Estimated by a model fitted to DFT

NbGa₃ (101)/K₂Pt (111) junction
functional: estimated r2SCAN+rVV10
remark: this method failed a lab check: work of separation
work of separation: 1.52 J/m²

OsSb₂ (010)/BaSiF₆ (112̄0) junction
functional: estimated r2SCAN+rVV10
work of separation: 0.26 J/m²

LuMg (111)/YIr₂ (111) junction
functional: estimated r2SCAN+rVV10
work of separation: 4.59 J/m²

ZrRu (100)/TiSi (210) junction
functional: estimated r2SCAN+rVV10
work of separation: 4.11 J/m²

Y₂BiO₂ (001)/Cu₂CdSnS₄ (001) junction
functional: estimated r2SCAN+rVV10
remark: this method failed a lab check: work of separation
work of separation: 2.48 J/m²

interface between NiAl (110) and baddeleyite-structured ZrO₂ (1̄11)
functional: estimated r2SCAN+rVV10
remark: this method failed a lab check: a work of adhesion's change between two substrates
work of separation: 1.01 J/m²

I41/amd Mo2N(001) on I4/mcm CoSn2(110)
functional: estimated r2SCAN+rVV10
work of separation: 2.13 J/m²

interface between Al (001) and PtSi (111)
functional: estimated r2SCAN+rVV10
remark: this method has passed no lab check, and failed one on pairs that react
work of separation: 2.57 J/m²

MnIr (110)/TiO₂ (110) (P4₂/mnm) junction
functional: estimated r2SCAN+rVV10
remark: this method failed a lab check: work of separation
work of separation: 1.77 J/m²

P6/mmm BaAg5(10-10) on I-42d AgInSe2(110)
functional: estimated r2SCAN+rVV10
remark: this method failed a lab check: work of separation
work of separation: 1.5 J/m²

P63/mcm Ta5N6(10-10) on Fm-3m Th(100)
functional: estimated r2SCAN+rVV10
work of separation: 4.06 J/m²

NiAl (110)/BaZnF₄ (010) junction
functional: estimated r2SCAN+rVV10
remark: this method failed a lab check: work of separation
work of separation: 0.72 J/m²

Ru₅Si₃ (100)/Co₂B (211) junction
functional: estimated r2SCAN+rVV10
work of separation: 4.82 J/m²

YNiBi (100)/NaI (100) junction
functional: estimated r2SCAN+rVV10
work of separation: 0.88 J/m²

LaCuO₃ (011̄2)/LiZn (100) junction
functional: estimated r2SCAN+rVV10
work of separation: 4.1 J/m²

P41212 Ti5Si4(100) on I41/amd Sn(110)
functional: estimated r2SCAN+rVV10
work of separation: 2.29 J/m²